Estimates, from a fitted model

# ML-estimated band gap E_g [eV]; ML-estimated volume per atom [Å³ per atom]; ML-estimated Young's modulus [gigapascals]; ML-estimated thermal conductivity κ [W m⁻¹ K⁻¹]; ML-estimated modulus of rigidity [GPa]
Ag0.3Cs0.7Br is 4.11, 38.8, 16.6, 0.34, 6.2
Al0.69In0.31P is 2.38, 21.9, 109, 17, 42.4
CuPdSe3Y is 0.93, 21.5, 64, 1.4, 24.3
Ge0.96Mo0.04O2 is 4.26, 11.60, 153, 19, 61
Br12Ge2Ti is 2.64, 34.5, 12.9, 0.64, 4.95
Br6O24Pr6RbTa7 is 3.70, 15.98, 115, 1.6, 46.0
RbAg5Te3 is 0.61, 26.7, 29.9, 0.19, 11.2
BiO5SrV is 2.83, 15.46, 71, 1.7, 27.9